## potassium bromide (KBr) in Fm-3m
ML-r²SCAN results
average electron effective mass: 0.37 m0

## SrYb2Sc2NiO8 in P1, (11-1) face, from the bulk band edges
ML-HSE06 results
VBM depth below vacuum: 5.59 eV

## Pd (111) on molybdenum disilicide-structured MoSi2 (110)
ML-r2SCAN+rVV10 results
remark: this method failed a lab check
W_sep: 4.43 J m⁻²

## silver magnesium aluminum fluoride (AgMgAlF6) in P2/m, H(i) defect
ML-DD-RSH-CAM results
remark: further charges may be stable
acceptor ionization energy (0/1-): 6.52 eV

## Zn4Te3Se in P-43m, As(Te) defect
an ML model of the study of a defect (r2SCAN+rVV10, against HSE06's band edges) results
remark: further charges may be stable
defect formation energy at mid-gap under the most favorable growth conditions: 0.06 eV

## SrGe10Cu18Zn3 in P4/mmm, (111) face
ML-RPBE results
H adsorption energy (RPBE): -0.13 eV

## cubic Ge (111)/antifluorite Na2Te (111)
ML-r2SCAN+rVV10 with HSE06 band edges results
valence band lineup (Ge measured from Na2Te): 1.59 eV

## TiRuSn in Pnma, (201) surface
ML-r²SCAN results
Ead of H using r²SCAN: -0.87 eV

## Ge0.87Zn0.13Ox glass
ML-r2SCAN+rVV10 results
remark: a learned potential made the glass
formation energy: -1.69 eV per atom

## Ga2TeRuPt4 in P1
ML-r²SCAN results
remark: without LO-TO splitting
highest phonon wavenumber at q = 0 (without LO–TO splitting): 237 cm^-1

## Hf10Ga6Sb9Te5 in Pm
ML-r²SCAN results
estimated Eg: 0.00 eV

## Li5AgB6N6 in R-3m
ML-r²SCAN results
rigidity modulus: 78 GPa

## Fe9Ni7 intermetallic in Pm-3m, (110) face
an ML model of the study of adsorption in HSE06+D4 (starting from r2SCAN's structures) results
HSE06-D4 Ead of H: -0.83 eV

## La8AuSe4Br3 in R-3m
ML-r²SCAN results
formation energy: -1.87 eV per atom

## Sr4Sc7Ru intermetallic in P63/mmc, Sr and Sc on each other's sites, charge: 0
ML-r²SCAN results
formation energy of a pair of neighbouring anti-site defects: 0.75 eV

## barium rhenium mercury fluoride (Ba3Re4HgF24) in Pm
ML-r²SCAN results
compression modulus: 34.6 GPa

## Fr3As2Br9 in P-3m1
ML-r2SCAN+rVV10 results
average electron effective mass: 0.38 m0

## TlCr2RhO8 in C2
ML-r²SCAN results
mh*: 2.97 m0

## rhombohedral InSe (0001) with a monoclinic NbSb2 (20-1) overlayer
ML-r2SCAN+rVV10 with HSE06 band edges results
remark: this method failed a lab check
φBn: 0.22 eV

## amorphous Al51Sb49 oxynitride with 22% N
ML-HSE06 results
remark: a learned potential made the glass
estimated gap with tail states: 3.08 eV

## LaAu3Zn2 intermetallic in Cmcm
ML-r²SCAN results
formation energy: -0.59 eV per atom

## S0.44Sb0.43Se0.1Ga0.03 glass
ML-r2SCAN+D3 results
remark: a learned potential made the glass
estimated gap without tail states: 1.55 eV

## LiSi2N3 in Cc, (010) surface, from the bulk band edges
ML-r²SCAN results
VBM depth below vacuum: 6.15 eV

## monoclinic Pt3Si (10-1) grown on tetragonal SnO (001)
ML-r2SCAN+rVV10 results
remark: this method failed a lab check
W_sep: 1.49 J m⁻²